Estimates for ideal, clean interfaces

ML-estimated r2SCAN+rVV10 predicts that I4/mmm VNi3(112) on P63/mmc BN(0001) (remark: this method failed a lab check: work of separation) has an ideal work of separation of 1.07 J/m^2.

ML-estimated r2SCAN+rVV10 predicts that PdTe (10-10) on top of NiAl (110) has an ideal work of separation of 1.76 J/m^2.

ML-estimated r2SCAN+rVV10 gives P63/mmc Hf2S(0001) on C2/m Ni3Sn4(001) an ideal work of separation of 3.41 J/m^2.

ML-estimated r2SCAN+rVV10 predicts that Ti (0001) on top of ZrMo2 (110) has an ideal work of separation of 4.7 J/m^2.

ML-estimated r2SCAN+rVV10 predicts that AlN (0001)B on top of hexagonal MoS2 (0001) has an ideal work of separation of 0.63 J/m^2.

ML-estimated r2SCAN+rVV10 predicts that PaIr3 (111) on top of TiGe2 (001) has an ideal work of separation of 3.86 J/m^2.

ML-estimated r2SCAN+rVV10 gives NdPt2 (110) on top of TiAl3 (001) an ideal work of separation of 3.71 J/m^2.

ML-estimated r2SCAN+rVV10 gives Im-3m Mo(110) on P63/mmc Ru(10-11) an ideal work of separation of 6.07 J/m^2.

ML-estimated r2SCAN+rVV10 predicts that Pr (0001) on top of Sr2TiO4 (001) (remark: this method failed a lab check: work of separation) has an ideal work of separation of 1.34 J/m^2.

ML-estimated r2SCAN+rVV10 predicts that Cr3C2 (001) on top of MgB2 (10-10) has an ideal work of separation of 5.12 J/m^2.

ML-estimated r2SCAN+rVV10 predicts that Ti2AlN (10-10) on top of TiO2 (110) (P42/mnm) (remark: this method failed a lab check: work of separation) has an ideal work of separation of 1.83 J/m^2.

ML-estimated r2SCAN+rVV10 predicts that RbHoS2 (10-14) on top of Te (10-10) has an ideal work of separation of 0.34 J/m^2.

ML-estimated r2SCAN+rVV10 gives PtTe2 (0001) on top of FeNi3 (100) an ideal work of separation of 2.11 J/m^2.

ML-estimated r2SCAN+rVV10 gives Im-3m Cr(110) on P42/mnm FeGa3(111) (remark: this method failed a lab check: work of separation) an ideal work of separation of 3.16 J/m^2.

ML-estimated r2SCAN+rVV10 predicts that In (001) on top of WSi2 (110) has an ideal work of separation of 1.78 J/m^2.

ML-estimated r2SCAN+rVV10 gives PrOCl (001) on top of Sb2Se3 (101) an ideal work of separation of 0.25 J/m^2.

ML-estimated r2SCAN+rVV10 gives In (101) on top of PdCoO2 (01-12) an ideal work of separation of 1.58 J/m^2.

ML-estimated r2SCAN+rVV10 gives NaHF2 (01-12) on top of MgSe (100) an ideal work of separation of 0.45 J/m^2.

ML-estimated r2SCAN+rVV10 gives TmAu (100) on top of NbIr (110) an ideal work of separation of 3.61 J/m^2.

ML-estimated r2SCAN+rVV10 gives Ba3SnO (111) on top of Ga (100) an ideal work of separation of 1.7 J/m^2.

ML-estimated r2SCAN+rVV10 gives MnPt (001) on top of ScPt3 (100) an ideal work of separation of 5.35 J/m^2.

ML-estimated r2SCAN+rVV10 predicts that Fddd Sc2S3(001) on Pca21 HfO2(110) has an ideal work of separation of 1.84 J/m^2.

ML-estimated r2SCAN+rVV10 predicts that P-43m Cu3NbSe4(100) on Fm-3m HgF2(110) has an ideal work of separation of 0.7 J/m^2.

ML-estimated r2SCAN+rVV10 predicts that ZrSiS (001) on top of GaAs (100) (remark: this method failed a lab check: work of separation) has an ideal work of separation of 0.38 J/m^2.